# ML estimates for real and hypothetical materials

Compound; Symmetry; Method; Density of states at the Fermi level [per eV per atom]
TaCrNiP3; C2/m; ML-DFT-r2SCAN; 0.328
HfCr3Fe18Mo15Rh4; Cmce; ML-DFT-r2SCAN; 0.672
AgFeGe2Ir4; P4/mmm, tetragonal; ML-DFT-r2SCAN; 0.312
As2Pd9; Pnma, orthorhombic; ML-DFT-r2SCAN; 0.446
Ba5Fe4; C2/m; ML-DFT-r2SCAN; 0.77
Ag6Cu5Ti; Immm, orthorhombic; ML-DFT-r2SCAN; 0.383
MgN2NbPdZn2; P4/mmm, tetragonal; ML-DFT-r2SCAN; 0.250
Ag5In2Au4; C2/m; ML-DFT-r2SCAN; 0.271